| compound | symmetry | system | method | remark | result |
|---|---|---|---|---|---|
| Na4Y3BiS8 | R-3m | interstitial Zn | an ML model of the study of a defect (r2SCAN, against HSE06's band edges) | further charges may be stable | defect's formation energy in mid-gap, under the growth that favours it 1.38 eV |
| LiAsO$_{3}$ | R-3 | oxygen self-interstitial | an ML model of the study of a defect (r2SCAN, against HSE06's band edges) | further charges may be stable | defect's formation energy in mid-gap, under the growth that favours it 3.72 eV |
| C$_{2}$H$_{6}$N$_{2}$O | P2$_{1}$2$_{1}$2$_{1}$ | missing oxygen atom, defect formation energy minimized over growth conditions | ML-r2SCAN with HSE06 band edges | further charges may be stable | formation energy with Fermi level in mid gap 1.28 eV |
| Ba$_{2}$CaIn$_{2}$As$_{4}$ (barium calcium indium arsenide) | C2/m | missing calcium atom, defect formation energy minimized over growth conditions | ML-r2SCAN+rVV10 with HSE06 band edges | further charges may be stable | formation energy with Fermi level in mid gap 1.62 eV |
| NdOF | Pmm2 | fluorine self-interstitial, defect formation energy minimized over growth conditions | ML-r2SCAN with HSE06 band edges | further charges may be stable | formation energy with Fermi level in mid gap -0.16 eV |
| ScLa$_{3}$TeS$_{5}$ | C2/m | sulfur-on-tellurium antisite defect, defect formation energy minimized over growth conditions | ML-r2SCAN with HSE06 band edges | further charges may be stable | formation energy with Fermi level in mid gap 0.09 eV |
| AgHg$_{2}$AlSe$_{4}$ (silver mercury aluminum selenide) | I-4 | hydrogen in an interstitial position | an ML model of the study of a defect (r2SCAN, against HSE06's band edges) | further charges may be stable | defect's formation energy in mid-gap, under the growth that favours it 0.91 eV |
| olivine-type Ca$_{2}$GeO$_{4}$ | - | germanium-site aluminum, defect formation energy minimized over growth conditions | ML-r2SCAN with HSE06 band edges | further charges may be stable | formation energy with Fermi level in mid gap 0.36 eV |